Approximate values from a learned model for materials that may not exist (not first-principles results).

With ML-r2SCAN+U, we obtain for a (110)-oriented surface of Ba2MgTeO6 (P-1, triclinic) (from the bulk band edges) an ionization energy of 4.48 eV.

Calculations on KTiTlBrCl3 (P-1, triclinic) with ML-r²SCAN yield a bulk modulus of 17.8 GPa.

Calculations on the Au-Pd-Al compound Au2Pd4Al3 (C2/m, monoclinic) with ML-r²SCAN yield a bulk modulus of 161 GPa.

With ML-r2SCAN+rVV10, we obtain for Sr2Ca2H13C14N (C2/c, monoclinic) a hole mass of 1.94 m_e.

Calculations on SrCaZn2Bi2As2 (Pmmn, orthorhombic) with ML-GW (G₀W₀@HSE06) yield an estimated band gap of 0.29 eV.

Calculations on SiTe2Se2 (P21, monoclinic) with ML-r2SCAN+rVV10 yield a hole mass of 1.08 m_e.

With ML-r2SCAN and HSE06, we obtain for radium lead fluoride (RaPbF6) (R-3, rhombohedral) a static permittivity of 9.0.

Calculations on TaGe2/β-Ga2O3(100) with ML-r2SCAN with HSE06 band edges (remark: this method failed a lab check) yield an electron barrier of 0.68 eV.

Calculations on strontium hafnium tungsten oxide (SrHfWO6) (P-31c, trigonal) with ML-r²SCAN (remark: without LO-TO splitting) yield a top optical phonon of 787 cm-1.

Calculations on LiSbN2 (I41/amd, tetragonal) with ML-r2SCAN+rVV10 yield a shear modulus of 115 GPa.

With ML-r²SCAN, we obtain for lanthanum fluoride (La3F8) (Cm, monoclinic) a hole mass of 10.1 m_e.

Calculations on the (110) surface of Ti2Fe (Fd-3m) with ML-r²SCAN yield a work function of 3.76 eV.